AcNb₃MoO₆ in P1 was studied in ML-r2SCAN, where its phonon free energy F_ph(298 K) equals 34 meV per atom. InAlTeS2 in Cmc21 was studied in ML-r2SCAN+rVV10, where its phonon free energy F_ph(298 K) equals -16 meV per atom. Within ML-r2SCAN, CrAs in P63/mmc is found to have a phonon free energy F_ph(298 K) of -6 meV per atom. HoScBi₂O₈ in I4₁22 was studied in ML-r2SCAN+U, where its phonon free energy F_ph(298 K) equals 30 meV per atom.